IrSnAs [Pbca] | ML-DFT-r2SCAN | bulk elastic modulus: 143 GPa
Pd5ZrSb [P4/mmm] | ML-DFT-r2SCAN | bulk elastic modulus: 151 GPa
PtRuTlSc [P4mm] | ML-DFT-r2SCAN | bulk elastic modulus: 150 GPa
PaIn14SiC16 [Cm] | ML-DFT-r2SCAN | bulk elastic modulus: 79 GPa